Estimated by a model fitted to DFT

surrogate HSE run on aluminium nitride, Ge_{Al}–C_{Al} complex finished: binding energy (positive if they attract) (C_Al(-1) + Ge_Al(-1) → C_Al–Ge_Al(-2)) = 1.75 eV
surrogate HSE run on gallium(III) phosphide, Na_{Ga}–Cd_{Ga} complex (remark: shallow levels aren't counted) finished: transition level above valence band (-1/-2) = 0.58 eV